According to ML-r2SCAN+rVV10, Y(0001) on CoSi(001) (remark: this method failed a lab check) has a work of separation of 3.61 J/m².

At the ML-DFT (r2SCAN) level, O3Mg2Ga3 (Immm) shows a plasma frequency of 4.60 eV.